Task: estimate the ML-r2SCAN meta-GGA result for a dilute Cu solute in Ca (space group Im-3m).
Answer: E<sub>sol</sub> relative to the pure solute element 0.72 eV